bcc chromium, Ge at infinite dilution | ML-r²SCAN | dissolution energy from the elemental solute 0.0 eV
Ca4Ni3O10 in P21/c | ML-r²SCAN | shear modulus G 66 GPa
BaSr3HfSnO7Se in C2/m, (10-1) surface | ML-r²SCAN | surface energy γ 0.8 J m⁻²
junction between GaP and Zn0.125Sn0.875 grown on Si0.375Ge0.625(001) | ML-HSE06 with spin–orbit coupling (remark: this method failed a lab check) | conduction-band edge of the second layer above that of the first layer -0.1 eV
Ti2Ag in I4/mmm, No. 139 | ML-r²SCAN | bulk elastic modulus 121 GPa
Cu5Ga in P-62m, (10-11) surface | an ML model of the study of adsorption in HSE06 (starting from r²SCAN's structures) | HSE06 adsorption energy of H -0.3 eV
Zn4Bi2O in I4/mmm | ML-r²SCAN+rVV10 (remark: without LO-TO splitting) | top zone-centre optical mode 340 cm⁻¹
Gd3Fe4Si4 (1 0 0) in Immm, No. 71 | ML-RPBE | ΔE_H (RPBE) -0.8 eV
LaAl3Si in I4mm, No. 107 | ML-r²SCAN | formation enthalpy -0.4 eV atom⁻¹
YbCu4Al8 in I4/mmm, (105) surface | ML-r²SCAN | surface energy γ 1.3 J m⁻²
Fm-3m Pt(110) on I4/mmm Na4OI2(001) | ML-r²SCAN+rVV10 with HSE06 band edges (remark: this method failed a lab check) | Schottky barrier height for electrons 1.8 eV
Zr2TeI2 (0001) in P-62c, No. 190 | ML-r²SCAN+rVV10 | surface energy γ 0.1 J m⁻²